| formula | symmetry | system | functional | remark | result |
|---|---|---|---|---|---|
| CsHgSnS3 | C2/m | S_i, at the chemical potential limit most favorable to the defect | ML-r²SCAN+rVV10 with HSE06 band edges | further charges may be stable | midgap formation energy 0.78 eV |
| cubic K2Te(111) covered by trigonal Co2AlSi2(0001) | - | - | ML-r²SCAN+rVV10 with HSE06 band edges | this method failed a lab check | n-type SBH 2.01 eV |
| ScFe2B2C | I4/mmm | (301) slab | ML-DFT (r2SCAN) | - | surface energy per unit area 2.11 J/m2 |
| MgRhF5 | C2/c | (11-2) slab, from the bulk band edges | ML-DFT (r2SCAN) | - | E_vac − E_VBM 7.46 eV |